Surrogate-model predictions

Crystal  Theory  Remark  Work of separation W_sep [J m⁻²]
hexagonal NbN(10-10)/YSF(0001) interface  estimated r2SCAN+rVV10  this method failed a lab check: work of separation  0.6
Y2BiO2(001)/Pt(100) interface  estimated r2SCAN+rVV10  -  4
Ti3InN(111)/CrCl3(0001) interface  estimated r2SCAN+rVV10  this method failed a lab check: work of separation  0.7
Fd-3m YPt2(111) on I4/mmm Pt2Si(101)  estimated r2SCAN+rVV10  -  3.2
Fe4N(100)/ZrNi3(10-11) interface  estimated r2SCAN+rVV10  -  5.2
HfB2(10-11)/Ba2ZnO3(001) interface  estimated r2SCAN+rVV10  this method failed a lab check: work of separation  1.5
CoGe2(201)/Co2MnSi(110) interface  estimated r2SCAN+rVV10  -  3.4
Pd3S(110)/TmTl(111) interface  estimated r2SCAN+rVV10  -  3.7
Pmc21 AlGaN2(010) [wurtzite (10-10)] on Fm-3m Na2S(110)  estimated r2SCAN+rVV10  -  0.9
Tm(0001)/Nb2Se(001) interface  estimated r2SCAN+rVV10  -  2.4
NbRu(110)/CoPt(001) interface  estimated r2SCAN+rVV10  -  5.6
ZrTe5(010)/Si(111) interface  estimated r2SCAN+rVV10  this method failed a lab check: work of separation  0.9